README: all listed values are machine-learned estimates of what the stated method would give and should not be cited as calculations or measurements. Some random noise has been added.

The table lists the ML-estimated DFT-r2SCAN relaxed film-substrate work of separation for the Cu(001)/pseudobrookite-type Ta₃N₅(110) junction incorporating 9.8e14 S atoms per square centimetre (remark: not checked against measurements) as about 0.29 J/m^2.
For the Ta(110)/Ti-terminated 211 MAX-type Ti₂AlN(0001) junction incorporating 6.5 atoms/nm² of O (remark: this method has passed no lab check, and failed one on pairs that react), ML-estimated r2SCAN+rVV10 gives the relaxed interfacial work of separation as 3.6 J/m^2.
As for the W(110)-on-Ti-terminated Mn5Si3-type Ti₅Si₃(0001) interface carrying 2.1e14 Zr atoms per square centimetre (remark: not checked against measurements), the interfacial work of separation with ML-estimated DFT-r2SCAN comes out at about 3.3 J/m^2.
The short answer is that the ML-estimated r2SCAN+rVV10 relaxed work of adhesion for HfO₂(101) (tetragonal zirconia type) coated with Ir(111), with F at a coverage of 0.43 ML at the boundary (remark: this method failed a lab check: a work of adhesion's change between two substrates) is about 1.72 J/m^2.
Method: ML-estimated DFT-r2SCAN; property: relaxed interfacial work of separation; structure: Ta(110) deposited over Si impurities at 1.2e15 cm⁻² on δ-MoN-type MoN(101̄0) (remark: not checked against measurements); value: 1.92 J/m^2.
The table lists the ML-estimated r2SCAN+rVV10 work of adhesion (energy per area to part the interface into relaxed surfaces, leaving the impurity where the energy is lower) for the interface between Ti(0001) and orthorhombic perovskite-type LaScO₃(010) containing 8.2e14 N atoms per square centimetre (remark: this method failed a lab check: a work of adhesion's change between two substrates) as 2.5 J/m^2.
Checked the ML-estimated r2SCAN+rVV10 relaxed work of separation (impurity left on the energetically preferred surface) for Rh(111) in contact with antifluorite-type Li₂O(111) across an interface containing a sheet density of 7.4e14 Cl atoms per cm² (remark: this method failed a lab check: a work of adhesion's change between two substrates) and got 0.36 J/m^2.
For reference, the ML-estimated r2SCAN+rVV10 impurity-modified work of separation for an overlayer of Pb(111) on V-terminated 211 MAX-type V₂AlC(0001) with 1.22 ML of S at the buried interface (remark: this method has passed no lab check, and failed one on pairs that react) is 0.4 J/m^2.
For the relaxed interfacial work of separation for the Na(110)/TaN-terminated TaN(0001) (ε-TaN type) interface with 1 ML of Mg (remark: this method has passed no lab check, and failed one on pairs that react), the ML-estimated r2SCAN+rVV10 value is 1.2 J/m^2.
We report the ML-estimated r2SCAN+rVV10 separation energy per unit area (after relaxation, impurity kept on the side that minimizes the energy) for the Cu(111)/TiSi-terminated Mn5Si3-type Ti₅Si₃(101̄1) junction incorporating B impurities at 1.1e15 cm⁻² (remark: this method has passed no lab check, and failed one on pairs that react) as 2.2 J/m^2.
For Ir(001)/ZrO₂(1̄11) (baddeleyite type) with Ti at a coverage of 0.33 ML between film and substrate (remark: not checked against measurements), ML-estimated DFT-r2SCAN gives the interfacial work of separation (both surfaces relaxed, impurity retained by the one that binds it more strongly) as 1.52 J/m^2.
The ML-estimated DFT-r2SCAN result for the relaxed separation energy per unit area of delafossite-type PtCoO₂(011̄2) covered first with N at a dose of 2.9e14 cm^-2 and then with Co(0001) (remark: not checked against measurements) is 2.0 J/m^2.
The table lists the ML-estimated DFT-r2SCAN relaxed work of adhesion for In(101) in contact with C40-type TaSi₂(112̄1) across an interface containing 2.6e14 N atoms per square centimetre (remark: not checked against measurements) as 1.24 J/m^2.
